Machine-learning estimates, not calculations

ML-estimated r2SCAN+rVV10 gives body-centered cubic W(110) on a rhombohedral MgAl₂Se₄(0001) substrate (remark: this method failed a lab check: work of separation) a work of separation of 0.7 J/m².

ML-estimated r2SCAN+rVV10 gives D019 Ti₃Al(10-10) on a hexagonal WC(10-11) substrate a work of separation of 4.9 J/m².

ML-estimated r2SCAN+rVV10 predicts that monoclinic MoTe₂(001) on a cubic LiZn(100) substrate has a work of separation of 0.8 J/m².

ML-estimated r2SCAN+rVV10 gives face-centered cubic Pd(110) on a rhombohedral NaHF₂(01-12) substrate (remark: this method failed a lab check: work of separation) a work of separation of 0.5 J/m².